Estimated by a model fitted to DFT

According to ML-estimated r2SCAN+rVV10, P21/m Pt6Si5(001) on P63/mmc Hf2S(0001) has an ideal work of separation (W_sep) of 4.45 J m-2. According to ML-estimated r2SCAN+rVV10, Re(0001) deposited on Al-terminated Ti₂AlN(0001) (211 MAX type) (remark: this method has passed no lab check, and failed one on pairs that react) has a separation work of 3.98 J m-2. At the ML-estimated r2SCAN+rVV10 level, Hf(0001) on YB-ended YB2(11−21) (aluminium diboride structure) (remark: this method has passed no lab check, and failed one on pairs that react) shows a separation work of 3.67 J m-2. According to ML-estimated r2SCAN+rVV10, a SrRuO₃(010) (Pnma)/CuAu(101) (P4/mmm) stack has an ideal work of separation (W_sep) of 1.77 J m-2. At the ML-estimated r2SCAN+rVV10 level, Ag(111) on Sb2O3(100) (valentinite structure) (remark: this method failed a lab check: a work of adhesion's change between two substrates) shows a separation work of 0.34 J m-2. At the ML-estimated r2SCAN+rVV10 level, a Ti(10-10) (P6₃/mmc)/VIr₃(110) (Pm-3m) stack shows an ideal work of separation (W_sep) of 6.47 J m-2. At the ML-estimated r2SCAN+rVV10 level, a Po(100) (Pm-3m)/Ti₃AlC(100) (Pm-3m) stack shows an ideal work of separation (W_sep) of 1.96 J m-2. At the ML-estimated r2SCAN+rVV10 level, a TiGe₂(010) (Fddd)/CoSn(0001) (P6/mmm) stack shows an ideal work of separation (W_sep) of 3.62 J m-2.